All results below come from a machine-learned surrogate that estimates what the named method would give; none is a calculation or measurement. Some random noise has been added.

Using surrogate HSE06 hybrid DFT, we find that the pair binding energy (neutral charge states, negative if unbound) for the nickel adatom and selenium on the S sublattice on neighbouring sites in 1L-WS2 is 0.1 eV.
We consider Bi on O's site next to Te on O's site in cubic Y2O3 (Ia-3), for which the surrogate HSE06 hybrid DFT pairing energy for neutral defects (positive means attraction) is 0.7 eV.
The table lists the surrogate HSE06 hybrid DFT binding energy (positive if they attract) (between neutral defects) for a complex of Se-site S and W-site Ga in 2H-tungsten diselenide as 0.3 eV.
Within surrogate HSE06 hybrid DFT, the E_b for neutral pair from neutral constituents (isolated defects minus complex) for the Al(W)–Zn(i) pair in 2H-tungsten disulfide comes to 2.0 eV.
For Ba on In's site next to interstitial Sc in InGaZnO4 (P2/m, an ordered alloy), the surrogate HSE06 hybrid DFT pairing energy (neutral defects, energy cost of separating the pair) is 3.4 eV.
The surrogate HSE06 hybrid DFT prediction for the pairing energy for neutral pair from neutral constituents (positive means attraction) of a vacancy of O next to interstitial Cr in bixbyite In2O3 (Ia-3) is about 0.7 eV.
Based on surrogate HSE06 hybrid DFT, the binding energy (positive if they attract) (between neutral defects) for a vacancy of O next to Co on Ce's site in ceria (CeO2) (Fm-3m) is estimated at 1.0 eV.
According to surrogate HSE06 hybrid DFT, the binding energy E_b for neutral pair from neutral constituents (> 0 is attractive) for the (Ni(i) + Pd(i)) complex in zinc-blende CdTe equals 0.9 eV.
